Estimated by a model fitted to DFT

crystal & theory & ideal work of separation (W$_{sep}$) [J/m^2] \\
\hline
cubic RbCl(100) on a tetragonal BaWO$_{4}$(001) substrate & ML-r²SCAN+rVV10 & 0.3 \\